Surrogate-model predictions

monoclinic HfO2 (P21/c), Te on O's site next to interstitial K
functional: ML-predicted HSE06
pair binding energy at total charge -1: 1 eV